A machine-learned model estimated all of the following values to approximate the stated functional; they are not calculations or measurements. Some random noise has been added.

The entry for Zn on a host lattice site where BaSi (relaxed from COD 2311051) meets Si(001) (remark: an idealized interface) records the ML-r2SCAN segregation energy (negative when the best interface site is more stable than a site inside the semiconductor) as -2.1 eV.
[ML-r2SCAN] The segregation energy (best interface site versus semiconductor bulk, negative values favour pile-up) for a substitutional Bi atom at the interface of Si(001) with an overlayer of TiSb (remark: an idealized interface) is about -1.0 eV.
Note that the ML-r2SCAN segregation energy (minimum dopant energy over interface sites minus its energy within the semiconductor) for the Mo3Ge/SiGe(110) interface with Zn substituting for Si (remark: an idealized interface) is about -1.3 eV.
Within ML-r2SCAN, the dopant segregation energy (best interface site relative to the semiconductor interior, negative if the interface is preferred) for Se occupying one Si site at the boundary between Si(110) and a film of Ag (remark: an idealized interface) comes to -2.2 eV.
The ML-r2SCAN functional places the segregation energy (final minus initial energy as the dopant leaves the semiconductor interior for the best interface site) for an interstitial Ti atom at the Ge(001) face beneath a layer of NbB2 (remark: an idealized interface) at about -3.0 eV.
For a system consisting of the Zn interstitial at the buried interface of Zr2Cu (relaxed from COD 1524981)-covered Si(001) (remark: an idealized interface), the ML-r2SCAN bulk-to-interface segregation energy is -3.0 eV.
We consider one Be atom in place of a host Si atom in the interfacial region of Nb3Pt/Si(001) (remark: an idealized interface), for which the ML-r2SCAN segregation energy (best interface site versus semiconductor bulk, negative values favour pile-up) is -2.2 eV.
With exchange and correlation described by ML-r2SCAN, the dopant segregation energy (positive if the dopant prefers the semiconductor interior to every interface site) for the Ta_i defect at an interface site in the ZrNi3 (relaxed from COD 1523228)/Ge(001) stack (remark: an idealized interface) is -2.3 eV.
Modelling the P-on-Si substitution at the buried interface of ZrGe (FeB type)-covered Si(001) (remark: an idealized interface) with ML-r2SCAN, one finds that the segregation energy (dopant energy at the best interface site minus that inside the semiconductor) is -1.6 eV.
